LuTlTe$_2$ [R-3m], tungsten incorporated on the lutetium sublattice (WLu); ML-DD-RSH-CAM (remark: further charges may be stable); E(0/+) - E$_{VBM}$ 0.01 eV